Properties predicted by machine learning (not calculations):

compound  symmetry  theory  bulk modulus [GPa]
Sr3Pd2Ag4  C2/m, no. 12  ML-DFT-r2SCAN  49.5
Sc2Hf5N8  Immm  ML-DFT-r2SCAN  239